According to ML-r²SCAN, Hf5TaV2B6AsC [Pm] has a Poisson's ratio (μ) of 0.188.
According to ML-r²SCAN, Nd2Co2AlC [Immm] has a Poisson's ratio (μ) of 0.336.
According to ML-r²SCAN+U, Sr5Co2O12 [P1] has a Poisson's ratio (μ) of 0.303.
According to ML-r²SCAN, Zr4IrCu [Cmmm] has a Poisson's ratio (μ) of 0.320.
According to ML-r²SCAN, Ca4SnC2S [C2] has a Poisson's ratio (μ) of 0.257.
At the ML-r²SCAN+rVV10 level, Zn3CdTe4 [Pmn21] shows a Poisson's ratio (μ) of 0.313.
According to ML-r²SCAN, SrZnSb2O7 [P21/c] has a Poisson's ratio (μ) of 0.278.
At the ML-r²SCAN level, CaPdIn [P-62m] shows a Poisson's ratio (μ) of 0.354.
According to ML-r²SCAN, Zr6OCl [R-3] has a Poisson's ratio (μ) of 0.318.
According to ML-r²SCAN+U, CoGaO3 [R-3] has a Poisson's ratio (μ) of 0.288.
According to ML-r²SCAN, Ta3SnC [Cmcm] has a Poisson's ratio (μ) of 0.333.
At the ML-r²SCAN level, YbAu2Si [Fm-3m] shows a Poisson's ratio (μ) of 0.410.
According to ML-r²SCAN+rVV10, Ba12La21Sn11N10 [P63/mcm] has a Poisson's ratio (μ) of 0.249.
At the ML-r²SCAN level, MnCo4Cr3 [R-3m] shows a Poisson's ratio (μ) of 0.257.
At the ML-r²SCAN+rVV10 level, Nb3SnS8 [R-3m] shows a Poisson's ratio (μ) of 0.257.
At the ML-r²SCAN level, Y2Ni3SbGe4 [P-4m2] shows a Poisson's ratio (μ) of 0.347.
At the ML-r²SCAN+rVV10 level, Y4GaTe3 [Cmmm] shows a Poisson's ratio (μ) of 0.254.
At the ML-r²SCAN level, Zn5Si3As2Ir5Rh5 [F-43m] shows a Poisson's ratio (μ) of 0.355.
According to ML-r²SCAN, Ca6As2Se3 [C2/m] has a Poisson's ratio (μ) of 0.242.
At the ML-r²SCAN level, MgZrNiPt [F-43m] shows a Poisson's ratio (μ) of 0.345.
According to ML-r²SCAN, Ca5Nb4O15 [Cm] has a Poisson's ratio (μ) of 0.282.
At the ML-r²SCAN+rVV10 level, Cu4ZrS4 [I-42m] shows a Poisson's ratio (μ) of 0.307.
At the ML-r²SCAN+rVV10 level, Cu2Bi2S5 [Cmmm] shows a Poisson's ratio (μ) of 0.377.
At the ML-r²SCAN+U level, CoRu2GeO6 [R3] shows a Poisson's ratio (μ) of 0.324.